# A fitted model's guesses (not first-principles results)

compound, space group, system, theory, defect formation energy [eV]
NiAuSi2, P-3m1, "neutral Si vacancy, Si-rich", ML-DFT-r2SCAN, 1.12